# ML estimates for real and hypothetical materials

Crystal & Theory & Remark & Static dielectric constant ε_0 \\
\hline
melt-quenched amorphous Ge0.23Si0.21Te0.28Se0.28 & ML-r2SCAN & a learned potential made the glass & 13 \\
melt-quenched amorphous Hf0.92La0.08O1.96 & ML-r2SCAN & a learned potential made the glass & 20 \\
melt-quenched amorphous Ba0.69Ga0.21Si0.1O1.21 & ML-r2SCAN & a learned potential made the glass & 15 \\
amorphous Si76Fe16B8 oxide & ML-r2SCAN & a learned potential made the glass & 4.4 \\
melt-quenched amorphous In0.77Sn0.21Ge0.02O1.61 & ML-r2SCAN & a learned potential made the glass & 16 \\
melt-quenched amorphous Ti0.76W0.15In0.09O2.1 & ML-r2SCAN & a learned potential made the glass & 26 \\
amorphous Y80Hf13Ti7 oxide & ML-r2SCAN & a learned potential made the glass & 19 \\
amorphous Ca56Sn29Mg15 oxide & ML-r2SCAN & a learned potential made the glass & 13 \\
melt-quenched amorphous aluminum silicon oxynitride (Si/(Al+Si) = 0.45, N/(N+O) = 0.35) & ML-r2SCAN & a learned potential made the glass & 8 \\
melt-quenched amorphous Nb0.68Ta0.32O2.5 & ML-r2SCAN & a learned potential made the glass & 23 \\
melt-quenched amorphous Ge0.21Te0.23Se0.38S0.18 & ML-r2SCAN & a learned potential made the glass & 11 \\
melt-quenched amorphous Hf0.59Al0.32W0.09O1.93 & ML-r2SCAN & a learned potential made the glass & 15 \\